Machine-learning estimates for possibly hypothetical materials:

Br6HMoTl (space group P1) by ML-r2SCAN+U+rVV10 → hole mass 2.13 m_e
CuTiW (space group I4mm), (001)-oriented surface by ML-DFT-r2SCAN → work function 4.25 eV
MoPd6Pt (space group R-3m) by ML-DFT-r2SCAN → shear modulus 73 GPa
tetragonal HfH2(101)/triclinic Mg2V2O7(010) contact by ML-r2SCAN+rVV10 with HSE06 band edges (remark: this method failed a lab check) → electron barrier 0.47 eV
MgAu on Si(001), with segregated Ba by ML-r2SCAN with HSE06 band edges (remark: this method failed a lab check) → electron barrier 0.41 eV
LaWN3 (lanthanum tungsten nitride) (space group C2/c), hydrogen interstitial (H_i) by ML-r2SCAN with HSE06 band edges (remark: further charges may be stable) → transition level above valence band (+1/0) 2.73 eV
amorphous Si74Al23Ta3 oxide by an ML model of a learned potential → density 2.42 g/cm³
Ag3O2Zn (space group P6_3/mmc) by ML-DFT-r2SCAN → plasma frequency 3.13 eV
B2Ge2O7 (space group P-1), substitutional beryllium on the boron site (BeB), at the allowed chemical potentials that minimize its formation energy by ML-r2SCAN with HSE06 band edges (remark: further charges may be stable) → formation energy with Fermi level in mid gap 0.33 eV
In0.125Ga0.875As0.1875Sb0.8125/In0.4375Al0.125Ga0.4375As0.75Sb0.25, pseudomorphic on GaSb(001) by ML-HSE06+SOC (remark: this method failed a lab check) → electron barrier from the first layer into the second -0.29 eV
GeIn2P4Sr (space group I-42m), (111)-oriented surface by ML-DFT-r2SCAN → surface energy 0.62 J/m²
Co47Zr30Y16Fe7 glass (at.%) by ML-DFT-r2SCAN (remark: a learned potential made the glass; the modulus is about 15% above a fully relaxed glass's) → Young's modulus 79 GPa